Estimated by a model fitted to DFT

estimated r2SCAN gives As interstitial migration in SiC (F-43m) (3C, charge state 0) a migration barrier of 1.68 eV.

surrogate r2SCAN predicts that Sc migration by the interstitial mechanism in HfO2 (P21/c) (monoclinic, charge +3) has a migration barrier of 2.38 eV.

estimated HSE06 predicts that migration of the S_O–V_O pair in BeO (P63mc) (wurtzite, charge state +2) has a migration barrier of 2.62 eV.

estimated HSE06 gives migration of the Fe_Sc–V_Sc pair in Sc2O3 (Ia-3) (bixbyite, charge state -2) a migration barrier of 2.42 eV.

estimated r2SCAN gives C interstitial migration in Y3Al5O12 (Ia-3d) (garnet, charge state 0) a migration barrier of 1.7 eV.

surrogate r2SCAN predicts that migration of the Hf_C–V_C pair in C (Fd-3m) (diamond-cubic, charge state +1) has a migration barrier of 9.06 eV.

ML-estimated r2SCAN gives migration of the Na_Si–V_Si pair in NiSi2 (Fm-3m) (fluorite-type) a migration barrier of 1.92 eV.

ML-r2SCAN predicts that Br migration by the interstitial mechanism in GeO2 (P42/mnm) (rutile, charge +1) has a migration barrier of 0.69 eV.

estimated r2SCAN predicts that migration of the Br_C–V_C pair in TiC (Fm-3m) (rock-salt) has a migration barrier of 4.37 eV.

estimated r2SCAN gives Cr interstitial migration in Al2O3 (R-3c) (corundum, charge state +2) a migration barrier of 3.79 eV.

ML-predicted HSE06 predicts that N interstitial migration in Y2O3 (Ia-3) (bixbyite, charge state +3) has a migration barrier of 1.06 eV.

ML-estimated r2SCAN predicts that I interstitial migration in Ge (Fd-3m) (diamond-cubic, charge state +1) has a migration barrier of 1.71 eV.